# Properties predicted by machine learning for real and hypothetical materials

crystal  space group  functional  Im ε_inter at ħω = 0.5 eV
tetragonal NbNiAg  P4/nmm, No. 129  ML-DFT (r2SCAN)  68
monoclinic Cu₂AgP₂  Pm, No. 6  ML-r²SCAN+rVV10  28.9
tetragonal ZrNbAl  I4/mmm, No. 139  ML-DFT (r2SCAN)  66
orthorhombic Zr₅Sn  Cmmm, No. 65  ML-DFT (r2SCAN)  82
tetragonal K₄Ag₃Br₁₀  I4/mmm, No. 139  ML-r²SCAN+rVV10  15.2
La3RhGe  C2/m  ML-DFT (r2SCAN)  60
hexagonal Tb₆Gd₆MnFeBi₄  P6̄2m, No. 189  ML-DFT (r2SCAN)  33.7
tetragonal NbMnGa₅  P4/mmm, No. 123  ML-DFT (r2SCAN)  54
cubic NiOs₁₂Ge₃  Pm3̄m, No. 221  ML-DFT (r2SCAN)  114
tetragonal AgPt₄  I4/m, No. 87  ML-DFT (r2SCAN)  144
tetragonal WRh₉Zn₂  P4/mmm, No. 123  ML-DFT (r2SCAN)  113
orthorhombic LaYPd₂Ga₂  Pmm2, No. 25  ML-DFT (r2SCAN)  79